Estimated by a model fitted to DFT

We ran ML-predicted r²SCAN+rVV10 on a TaB(111) [Cmcm]/ThSe(100) [Fm-3m] junction and found that its ideal work of separation (W_sep) is 2.11 J m-2.
We ran ML-predicted r²SCAN+rVV10 on a NdPdBi(110) [F-43m]/ScAlN2(010) [Pmc2_1] [wurtzite (10-10)] junction and found that its ideal work of separation (W_sep) is 1.73 J m-2.
When a HgIn(01-12) [R-3m]/Pt(111) [Fm-3m] junction is calculated with ML-predicted r²SCAN+rVV10, the ideal work of separation (W_sep) is 2.94 J m-2.
When a ScNbO4(110) [P2/c]/BaF2(110) [Fm-3m] junction is calculated with ML-predicted r²SCAN+rVV10, the ideal work of separation (W_sep) is 0.82 J m-2.
When a ScPt3(100) [Pm-3m]/Mo(111) [Im-3m] junction is calculated with ML-predicted r²SCAN+rVV10, the ideal work of separation (W_sep) is 4.51 J m-2.
When a CrB(010) [Cmcm]/Al(110) [Fm-3m] junction is calculated with ML-predicted r²SCAN+rVV10, the ideal work of separation (W_sep) is 4.07 J m-2.
When P-6m2 WN(10-10) on P63/mcm Y5Si3(10-10) is calculated with ML-predicted r²SCAN+rVV10, the ideal work of separation (W_sep) is 2.83 J m-2.
We ran ML-predicted r²SCAN+rVV10 on a CdCN2(01-12) [R-3m]/MgSc2S4(100) [Fd-3m] junction and found that its ideal work of separation (W_sep) is 0.56 J m-2.
We ran ML-predicted r²SCAN+rVV10 on a LaMg2(110) [Fd-3m]/PdGa(110) [P2_13] junction and found that its ideal work of separation (W_sep) is 2.88 J m-2.
We ran ML-predicted r²SCAN+rVV10 on I4/mcm Ba3TiS5(001) on Pnma ThS2(100) and found that its ideal work of separation (W_sep) is 1.05 J m-2.
When Rh(001) on Ga-ended Ti2GaC(0001) (211 MAX structure) is calculated with ML-predicted r²SCAN+rVV10 (remark: this method has passed no lab check, and failed one on pairs that react), the separation work is 4.98 J m-2.
We ran ML-predicted r²SCAN+rVV10 on a Hf3Ge2(110) [P4/mbm]/Tm(10-11) [P6_3/mmc] junction and found that its ideal work of separation (W_sep) is 3.26 J m-2.
We ran ML-predicted r²SCAN+rVV10 on a HfC(100) [Fm-3m]/Ac(110) [Fm-3m] junction and found that its ideal work of separation (W_sep) is 1.58 J m-2.
We ran ML-predicted r²SCAN+rVV10 on a WTe2(001) [Pmn2_1]/CaWO4(101) [I4_1/a] junction (remark: this method failed a lab check: work of separation) and found that its ideal work of separation (W_sep) is 0.28 J m-2.
When a Zn(0001) [P6_3/mmc]/MoSi2(110) [I4/mmm] junction is calculated with ML-predicted r²SCAN+rVV10, the ideal work of separation (W_sep) is 2.25 J m-2.
We ran ML-predicted r²SCAN+rVV10 on a NbAs(001) [I4_1md]/CoGa3(001) [P4_2/mnm] junction and found that its ideal work of separation (W_sep) is 3.74 J m-2.
We ran ML-predicted r²SCAN+rVV10 on a LaB6(111) [Pm-3m]/Sr3V2O8(0001) [R-3m] junction (remark: this method failed a lab check: work of separation) and found that its ideal work of separation (W_sep) is 0.9 J m-2.
When a TaIr3(111) [Pm-3m]/Mg3Sb2(0001) [P-3m1] junction is calculated with ML-predicted r²SCAN+rVV10 (remark: this method failed a lab check: work of separation), the ideal work of separation (W_sep) is 2.09 J m-2.
When an Y(0001) coating on rock salt-type ZrN(001) is calculated with ML-predicted r²SCAN+rVV10 (remark: this method has passed no lab check, and failed one on pairs that react), the separation work is 2.39 J m-2.
When a TiAl(001) [P4/mmm]/CaPtF6(01-12) [R-3] junction is calculated with ML-predicted r²SCAN+rVV10 (remark: this method failed a lab check: work of separation), the ideal work of separation (W_sep) is 5.82 J m-2.
When P21/m ZrTe3(10-1) on Pm-3m TiRe(110) is calculated with ML-predicted r²SCAN+rVV10, the ideal work of separation (W_sep) is 2.73 J m-2.
When Fdd2 Y3Ge5(010) on P6/mmm BaAg5(11-21) is calculated with ML-predicted r²SCAN+rVV10, the ideal work of separation (W_sep) is 1.54 J m-2.
When Im-3m Mo(111) on R-3m CdCl2(0001) is calculated with ML-predicted r²SCAN+rVV10 (remark: this method failed a lab check: work of separation), the ideal work of separation (W_sep) is 0.61 J m-2.
When an AlF3(10-11) [R-3c]/SiO2(101) [I-42d] junction is calculated with ML-predicted r²SCAN+rVV10, the ideal work of separation (W_sep) is 2.18 J m-2.
We ran ML-predicted r²SCAN+rVV10 on a Pt2Si(101) [I4/mmm]/Pt2Ge3(100) [Pnma] junction and found that its ideal work of separation (W_sep) is 2.62 J m-2.
We ran ML-predicted r²SCAN+rVV10 on a SnF3(100) [Fm-3m]/RuTe2(100) [Pa-3] junction and found that its ideal work of separation (W_sep) is 0.54 J m-2.
We ran ML-predicted r²SCAN+rVV10 on a ZrH2(101) [I4/mmm]/ZrGe(001) [Pnma] junction and found that its ideal work of separation (W_sep) is 2.04 J m-2.
We ran ML-predicted r²SCAN+rVV10 on a TlBr(100) [Pm-3m]/SiO2(001) [I-42d] junction and found that its ideal work of separation (W_sep) is 0.49 J m-2.
We ran ML-predicted r²SCAN+rVV10 on a MnPd(110) [P4/mmm]/Ta(100) [Im-3m] junction and found that its ideal work of separation (W_sep) is 3.78 J m-2.
When a Fe3Al(100) [Fm-3m]/Co3O4(100) [Fd-3m] junction is calculated with ML-predicted r²SCAN+rVV10 (remark: this method failed a lab check: work of separation), the ideal work of separation (W_sep) is 4.24 J m-2.
We ran ML-predicted r²SCAN+rVV10 on a HfC(100) [Fm-3m]/CrB(010) [Cmcm] junction and found that its ideal work of separation (W_sep) is 3.79 J m-2.
When a CuPd(110) coating on rutile-type SnO2(101) is calculated with ML-predicted r²SCAN+rVV10 (remark: this method failed a lab check: a work of adhesion's change between two substrates), the separation work is 1.78 J m-2.